Machine-learning estimates, not calculations

ML-estimated HSE06 predicts that the Zr_Y substitutional defect paired with the Zn_Y substitutional defect at nearest-neighbour distance in bixbyite Y2O3 has a pair binding energy at total charge +1 of 0.29 eV. ML-predicted HSE06 gives Nb in place of one Mo atom beside In at a Mo site in molybdenite (MoS2) (space group P63/mmc) an association energy for In_Mo(-1) + Nb_Mo(-1) → In_Mo–Nb_Mo(-2) of -0.49 eV. ML-HSE06 gives a complex of a N_O substitution and a Te_O substitution in monoclinic HfO2 (space group P21/c) a binding energy (positive if they attract) (N_O(-1) + Te_O(0) → N_O–Te_O(-1)) of 0.28 eV. ML-HSE06 predicts that a complex of Zn substituting for Si and a Mn interstitial in silicon has a binding energy with the Fermi level at mid-gap of 2.01 eV. surrogate r2SCAN predicts that interstitial As in charge state +3 in Al2O3 (space group R-3c) (corundum) has a diffusion barrier of 3.05 eV. surrogate HSE06 gives the Re_Si-Zn_Si pair in β-Si3N4 (remark: shallow levels aren't counted) a +1/0 level relative to the VBM of 0.62 eV. surrogate HSE06 predicts that a Cd_Ga substitution paired with O at an As site in ZB GaAs has an equilibrium binding energy at mid-gap of 1.02 eV. estimated HSE06 gives As on O's site next to interstitial K in monoclinic ZrO2 (remark: shallow levels aren't counted) a transition level above valence band (+8/+6) of 0.74 eV. ML-predicted r2SCAN gives the -1 state of Lu(Si) diffusing via V(Si) in SiC (3C) a long-range migration barrier of 4.34 eV. surrogate HSE06 gives the K_Ga-F_i complex in wurtzite GaN (space group P63mc) a binding energy for K_Ga(0) + F_i(-1) → K_Ga–F_i(-1) of 1.55 eV. estimated HSE06 gives a nearest-neighbor pair of an extra, interstitial iron atom and a Si_Ti substitution in anatase TiO2 a binding energy, neutral complex from neutral partners of 0.25 eV. ML-estimated HSE06 gives interstitial Be and a single Zr interstitial on neighbouring sites in Hf0.5Zr0.5O2 in hafnia's polar orthorhombic form, with Hf and Zr in alternate (001) planes (remark: shallow levels aren't counted) a transition level above valence band (+6/+4) of 3.27 eV. estimated HSE06 gives C occupying one In site next to Nb occupying one Ga site in In0.5Ga0.5As, with In and Ga in alternate (001) planes (the real alloy is mostly random) a complex binding energy with E_F at the valence band's top of -0.28 eV. surrogate HSE06 predicts that Ag at a Ga site next to substitutional Nb on the Ga sublattice in beta-Ga2O3 (space group C2/m) has a fixed-charge binding energy for Ag_Ga(-2) + Nb_Ga(+1) → Ag_Ga–Nb_Ga(-1) of 1.02 eV. ML-estimated HSE06 predicts that the Sr_Zn-Zn_i complex in wurtzite ZnO (space group P63mc) has a complex binding energy for total charge +2 of 0.38 eV. ML-predicted HSE06 predicts that Be on Sn's site next to N on O's site in rutile SnO2 (space group P42/mnm) has a complex binding energy for total charge +5 of 3.92 eV. ML-predicted HSE06 gives migration of interstitial iron in ZnSe (space group F-43m) (zinc-blende, charge +2) a migration energy of 0.63 eV. estimated HSE06 predicts that a N atom occupying an O site next to an O atom at an interstitial site in α-quartz SiO2 has a neutral-state association energy of 2.02 eV. ML-estimated HSE06 gives Y(i) with charge +3 in WS2 (bulk 2H) a migration barrier of 1.36 eV. surrogate HSE06 gives the Sc_In-Be_i pair in bixbyite In2O3 an equilibrium binding energy at the conduction band's bottom of 0.24 eV. ML-predicted HSE06 gives B on In's site next to interstitial Ni in zinc-blende InP (space group F-43m) (remark: shallow levels aren't counted) a position of the +1/0 level above the VBM of 0.44 eV. ML-estimated HSE06 predicts that the 1NN complex of substitutional As on the Ge site with a single Ni interstitial in rutile GeO2 (space group P42/mnm) (remark: shallow levels aren't counted) has a +3/+2 thermodynamic level (from VBM) of 1.36 eV. ML-estimated HSE06 predicts that Cd substituting for Mg paired with Na at an interstitial site at nearest-neighbour distance in MgO (space group Fm-3m) has a binding energy, neutral complex from neutral partners of 0.77 eV. ML-estimated HSE06 gives an extra Li atom between lattice sites directly beside a single C atom replacing O in cuprite Cu2O a neutral binding energy of 1.79 eV. ML-predicted HSE06 gives Li on W's site next to Nb on W's site in bulk 2H-WSe2 a binding energy for Li_W(-1) + Nb_W(-1) → Li_W–Nb_W(-2) of -0.11 eV. ML-estimated HSE06 predicts that the first-neighbour pair formed by Be occupying one Al site and a single Na interstitial in wurtzite AlN (space group P63mc) has a binding energy (Fermi level at the valence band's top) of 0.49 eV. ML-predicted HSE06 predicts that Fe occupying one Al site immediately neighbouring the Lu_Al substitutional defect in zinc-blende AlAs (space group F-43m) has an energy lowering upon pairing, Fe_Al(+1) + Lu_Al(0) → Fe_Al–Lu_Al(+1) of 0.12 eV. ML-estimated HSE06 gives a F atom occupying an O site next to Mn substituting for Ga in InGaZnO4 (space group P2/m) (an ordered alloy) (remark: shallow levels aren't counted) a distance of the +2/+1 level below the conduction band of 2.35 eV. ML-estimated HSE06 gives Ca on Si's site next to K on Si's site in SiGe, ordered as zinc blende (the real alloy is random) (remark: shallow levels aren't counted) a location of ε(+1/0) above the valence band edge of 0.25 eV.